Surrogate-model predictions

When migration of the Zr interstitial in hexagonal lanthanum oxide (2+ charge state) is calculated with ML-predicted r²SCAN, the migration barrier is 1.47 eV.

When Hf on Al's site next to Ta on Al's site in theta-Al2O3 (C2/m) is calculated with ML-HSE06, the association energy for (Hf_Al–Ta_Al)²⁻ formed from Hf_Al⁻ + Ta_Al⁻ (energy released on pairing) is 1.2 eV.

We ran ML-r²SCAN on migration of the Se interstitial in cadmium telluride (2- charge state) and found that its migration barrier is 0.97 eV.

We ran estimated HSE06 on diffusion of C-site As via C vacancies in diamond-cubic carbon (2- charge state) and found that its migration barrier is 7.83 eV.

We ran surrogate HSE06 on a defect pair of Ag at a substitutional site and As at a substitutional site in silicon (remark: shallow levels aren't counted) and found that its (0/+) CTL above the VBM is 0.32 eV.

We ran surrogate HSE06 on a defect pair of a missing Hf atom and a Co interstitial defect in monoclinic hafnium oxide (No. 14) (remark: shallow levels aren't counted) and found that its (4-/3-) CTL above the VBM is 5.2 eV.

When interstitial Co next to interstitial K in diamond-cubic Ge (Fd-3m) is calculated with ML-estimated HSE06, the association energy for neutral defects (energy released on pairing) is 0 eV.

We ran ML-r²SCAN on diffusion of O-site As via O vacancies in tetragonal zirconia (1+ charge state) and found that its migration barrier is 2.06 eV.

We ran ML-r²SCAN on migration of the Sb interstitial in zircon-type ZrSiO₄ (1- charge state) and found that its migration barrier is 0.48 eV.

We ran estimated HSE06 on Nb on Mo's site next to interstitial O in 2H-MoS2 (P63/mmc) and found that its association energy for (Nb_Mo–Oᵢ)⁻ formed from Nb_Mo⁻ + Oᵢ⁰ (energy released on pairing) is 0.08 eV.

When a defect pair of a Na substitutional on Ga and a Sn substitutional on Ga in gallium arsenide is calculated with surrogate HSE06, the association energy for neutral defects (energy released on pairing) is 1.6 eV.

When B on Si's site next to interstitial Mn in 4H-SiC (P63mc) is calculated with ML-predicted HSE06, the association energy for (B_Si–Mnᵢ)⁺ formed from B_Si⁻ + Mnᵢ²⁺ (energy released on pairing) is 2.43 eV.